Machine-learning estimates for possibly hypothetical materials

- Ta4La3AcO16 (P6/mmm): ML-r²SCAN (remark: without LO-TO splitting) maximum zone-center phonon frequency (no LO-TO splitting) 841 cm^-1
- Rb2InTe2 (R-3m): ML-r²SCAN+rVV10 (remark: without LO-TO splitting) maximum zone-center phonon frequency (no LO-TO splitting) 156 cm^-1
- C14H12N2O8 (P-1): ML-HSE (remark: without LO-TO splitting) maximum zone-center phonon frequency (no LO-TO splitting) 3390 cm^-1
- V2Se2S9 (Fdd2): ML-r²SCAN (remark: without LO-TO splitting) maximum zone-center phonon frequency (no LO-TO splitting) 501 cm^-1
- Nb2S5 (P321): ML-r²SCAN+rVV10 (remark: without LO-TO splitting) maximum zone-center phonon frequency (no LO-TO splitting) 486 cm^-1
- magnesium orthotitanate (I4/mmm): ML-r²SCANh (remark: without LO-TO splitting) maximum zone-center phonon frequency (no LO-TO splitting) 713 cm^-1
- Ca9Si6Sn5Ru4 (P4/nbm): ML-r²SCAN (remark: without LO-TO splitting) maximum zone-center phonon frequency (no LO-TO splitting) 407 cm^-1
- Ba5Ge2O10 (C222_1): ML-r²SCAN (remark: without LO-TO splitting) maximum zone-center phonon frequency (no LO-TO splitting) 800 cm^-1